crystal	theory	n-type barrier height [eV]
Nb(110) in contact with Ta<sub>2</sub>O<sub>5</sub>(100)	ML-r2SCAN+rVV10 with HSE06 band edges	0.85